Compound	Space group	Case	Functional	Remark	Transition level above valence band (+1/0) [eV]
BiInO3	Pnma	interstitial H	ML-r²SCAN with HSE06 band edges	further charges may be stable	3.09
K2AuP	Cmcm, no. 63	Sr at the K position	ML-DD-RSH-CAM	further charges may be stable	1.87
CdSbP	C2, no. 5	Se at the P position	ML-DD-RSH-CAM	further charges may be stable	0.66
AgP3S6	P2/c	Sr on Ag's site	ML-HSE06	further charges may be stable	1.96
Mg2ZrS4	Cmcm, no. 63	N at the S position	ML-r²SCAN with HSE06 band edges	further charges may be stable	0.23
Au2O(SeO3)2	Pba2, no. 32	H interstitial	ML-r²SCAN+rVV10 with HSE06 band edges	further charges may be stable	2.05
CaO (calcium oxide)	Fm-3m, no. 225	Co at the O position	ML-HSE06	further charges may be stable	2.41
LaNb3O9	P21/m, no. 11	Pt at the Nb position	ML-r²SCAN with HSE06 band edges	further charges may be stable	1.14